Task: estimate the ML-DFT-r2SCAN result for the Cd–Hg exchange defect in Cd<sub>3</sub>HgS<sub>4</sub> (P-43m) (charge: 0).
Answer: total energy change on exchanging the positions of two nearby atoms -0.04 eV

Q: What does ML-DFT-r2SCAN give for the Mg–Sb exchange defect in MgSb<sub>2</sub>S<sub>4</sub> (Pnma) (charge: 0)?
A: The total energy change on exchanging the positions of two nearby atoms is 0.86 eV.

Q: What does ML-DFT-r2SCAN give for the Fe–Ca exchange defect in CaSmNiFeO<sub>6</sub> (P-3m1) (charge: 0)?
A: The total energy change on exchanging the positions of two nearby atoms is 4.01 eV.

Q: What does ML-DFT-r2SCAN give for the Rh–Nb exchange defect in U<sub>2</sub>Nb<sub>2</sub>OsRh<sub>7</sub> (Pmc2<sub>1</sub>) (charge: 0)?
A: The total energy change on exchanging the positions of two nearby atoms is 1.32 eV.

Q: What does ML-DFT-r2SCAN give for the Cu–In exchange defect in ScCu<sub>4</sub>In (Cccm) (charge: 0)?
A: The total energy change on exchanging the positions of two nearby atoms is 0.90 eV.

Q: What does ML-DFT-r2SCAN give for Cu and Pu on each other's sites in CaCu3Pu4Te12 (Im-3) (charge: 0)?
A: The total energy change on exchanging the positions of two nearby atoms is 1.64 eV.

Task: estimate the ML-DFT-r2SCAN result for W and Se on each other's sites in W2Se3 (P21/m) (charge: 0).
Answer: total energy change on exchanging the positions of two nearby atoms 6.21 eV

Task: estimate the ML-DFT-r2SCAN result for the Zr–Sb exchange defect in Zr<sub>3</sub>Sb (P-4m2) (charge: 0).
Answer: total energy change on exchanging the positions of two nearby atoms 1.94 eV

Q: What does ML-DFT-r2SCAN give for the Ga–Ru exchange defect in NpGa<sub>12</sub>RuO<sub>24</sub> (P-31m) (charge: 0)?
A: The total energy change on exchanging the positions of two nearby atoms is 0.34 eV.

Q: What does ML-DFT-r2SCAN give for the N–O exchange defect in Ti<sub>2</sub>ON<sub>2</sub> (I4/mmm) (charge: 0)?
A: The total energy change on exchanging the positions of two nearby atoms is 0.89 eV.

Task: estimate the ML-DFT-r2SCAN result for the Co–Y exchange defect in Co<sub>3</sub>Y (I-4) (charge: 0).
Answer: total energy change on exchanging the positions of two nearby atoms 2.28 eV

Q: What does ML-DFT-r2SCAN give for the In–Zn exchange defect in Zn<sub>2</sub>In<sub>3</sub> (P-3m1) (charge: 0)?
A: The total energy change on exchanging the positions of two nearby atoms is 0.31 eV.

Q: What does ML-DFT-r2SCAN give for the Fe–Cu exchange defect in FeCuSi<sub>2</sub> (P2<sub>1</sub>/m) (charge: 0)?
A: The total energy change on exchanging the positions of two nearby atoms is 1.11 eV.

Q: What does ML-DFT-r2SCAN give for In and Ag on each other's sites in EuAgIn (Pnma) (charge: 0)?
A: The total energy change on exchanging the positions of two nearby atoms is 0.32 eV.

Q: What does ML-DFT-r2SCAN give for the Lu–Ta exchange defect in LuTa<sub>6</sub>Co<sub>2</sub> (Immm) (charge: 0)?
A: The total energy change on exchanging the positions of two nearby atoms is 0.81 eV.

Task: estimate the ML-DFT-r2SCAN result for Al and Ca on each other's sites in AlCa3C2 (P63/mmc) (charge: 0).
Answer: total energy change on exchanging the positions of two nearby atoms 2.30 eV